crystal  symmetry  method  universal anisotropy index A^U
Pd2AgCuAl4O8  No. 1  ML-r2SCAN meta-GGA  1.36
BiSn13Ca2As6  No. 187  ML-r2SCAN meta-GGA  1.03
HfNbB2  No. 38  ML-r2SCAN meta-GGA  0.162
AuLaGeS3  No. 16  ML-r2SCAN meta-GGA  1.24
Na2CoMnO6  P21/c  ML-r²SCAN+U  0.156
BiAuSe3  No. 12  ML-r²SCAN+rVV10  4.9
AuNi2  No. 71  ML-r2SCAN meta-GGA  1.37
W3B7O13I  No. 219  ML-r²SCAN+U  0.069
Au6NbSb  P4/mmm  ML-r2SCAN meta-GGA  1.35
Bi2SnZr6  No. 147  ML-r2SCAN meta-GGA  0.42
V2Pr3N6  No. 139  ML-r2SCAN meta-GGA  0.263
SrTaRu  P4/nmm  ML-r2SCAN meta-GGA  3.7